Estimated by a model fitted to DFT

Sc2O3 (Ia-3), Bi migration by the interstitial mechanism, bixbyite, charge +1 | ML-predicted HSE06 | migration energy: 1.46 eV
Si (No. 227), vacancy-assisted diffusion of substitutional vanadium on Si sites, diamond-cubic, q=+1 | ML-estimated HSE06 | migration barrier: 1.67 eV
monoclinic ZrO2, Au interstitial in charge state +2 | ML-predicted r2SCAN | energy barrier for diffusion (excluding formation): 3.16 eV
4H-SiC, 0 state of vacancy-assisted Cd on Si sites (with V_Si) | ML-r2SCAN | migration barrier: 5.01 eV
rutile TiO2, Fe_i with charge +3 | ML-HSE06 | hopping barrier for long-range diffusion: 1.23 eV
zinc-blende ZnS, Al on interstitial sites carrying total charge +3 | ML-predicted HSE06 | migration barrier: 1.61 eV
C (Fd-3m), interstitial Ag atom in the +1 charge state, diamond-cubic | ML-estimated HSE06 | long-range migration barrier: 2.77 eV
bulk 2H-tungsten disulphide, vanadium interstitial migration, doubly positive | ML-predicted hybrid DFT (HSE06) | migration barrier: 1.44 eV
zinc-blende ZnTe, P_int with charge +1 | estimated r2SCAN | diffusion barrier: 0.52 eV
Al2O3, interstitial C atoms [0], θ-phase | estimated r2SCAN | hopping barrier for long-range diffusion: 1.36 eV
ZnSe (F-43m), migration of interstitial Cu, zinc-blende, charge +2 | surrogate HSE06 | rate-limiting migration barrier: 0.44 eV
SnO, Pt interstitial with charge +1, tetragonal | ML-r2SCAN | migration barrier: 0.83 eV
La2O3 (P-3m1), Ta_int [+2], hexagonal | ML-r2SCAN | migration enthalpy: 1.72 eV
ZnO (P63mc), O-site Si with an adjacent O vacancy carrying total charge 0, wurtzite | surrogate HSE06 | energy barrier for diffusion (excluding formation): 2.25 eV
Cu2O, +3 state of Fe interstitial, cuprite | surrogate r2SCAN | migration enthalpy: 0.67 eV
Ge (Fd-3m), vacancy-mediated Ca diffusion, diamond-cubic, on Ge's site, paired with a vacancy of Ge, charge -2 | ML-predicted r2SCAN | rate-limiting migration barrier: 1.65 eV